Estimated by a model fitted to DFT

R-3m Bi(0001) on Pm-3m YbIn(111) by ML-predicted r2SCAN+rVV10 → work of separation 1.06 J/m²
TaN(10-10) [P-62m]/CsCl-type TlCl(110) junction by ML-predicted r2SCAN+rVV10 (remark: this method failed a lab check: work of separation) → work of separation 1.6 J/m²
P-3m1 Ti2O(0001) on P63/mcm Hf5Ge3(10-10) by ML-predicted r2SCAN+rVV10 → work of separation 4.16 J/m²
tetragonal YSi<sub>2</sub>(103)/anti-ThCr2Si2-type La<sub>2</sub>BiO<sub>2</sub>(101) junction by ML-predicted r2SCAN+rVV10 → work of separation 1.05 J/m²
tetragonal TaAs(101)/β-KBiS<sub>2</sub>(11-20) junction by ML-predicted r2SCAN+rVV10 (remark: this method failed a lab check: work of separation) → work of separation 0.98 J/m²
interface between Ca(111) and SnO<sub>2</sub>(110) by ML-predicted r2SCAN+rVV10 (remark: this method failed a lab check: a work of adhesion's change between two substrates) → work of separation 3.24 J/m²
P6/mmm NdGa2(0001) on P42/mnm TaO2(100) by ML-predicted r2SCAN+rVV10 → work of separation 1.88 J/m²
hexagonal Ru(0001)/orthorhombic ZrTe<sub>5</sub>(010) junction by ML-predicted r2SCAN+rVV10 → work of separation 1.37 J/m²
rhombohedral Ni<sub>3</sub>S<sub>2</sub>(10-11)/rhombohedral NaTmS<sub>2</sub>(10-14) junction by ML-predicted r2SCAN+rVV10 (remark: this method failed a lab check: work of separation) → work of separation 1.23 J/m²
hexagonal TaS<sub>2</sub>(0001)/rock-salt ThSe(100) junction by ML-predicted r2SCAN+rVV10 → work of separation 2.02 J/m²
rhombohedral InSe(0001)/antifluorite Be<sub>2</sub>C(111) junction by ML-predicted r2SCAN+rVV10 → work of separation 0.32 J/m²
L12 Ni<sub>3</sub>Si(111)/tetragonal Ta<sub>2</sub>Ni(110) junction by ML-predicted r2SCAN+rVV10 → work of separation 5.4 J/m²
Sr(001) on Sc-ended ScB2(0001) (aluminium diboride structure) by ML-predicted r2SCAN+rVV10 (remark: this method has passed no lab check, and failed one on pairs that react) → work of separation 1.28 J/m²
Fm-3m TiC(100) on Pnma MoGe2(001) by ML-predicted r2SCAN+rVV10 → work of separation 2.92 J/m²
B2 PrMg(100)/fcc Ag(111) junction by ML-predicted r2SCAN+rVV10 → work of separation 1.85 J/m²
δ-NbN(100)/zinc-blende AlSb(100) junction by ML-predicted r2SCAN+rVV10 (remark: this method failed a lab check: work of separation) → work of separation 1.47 J/m²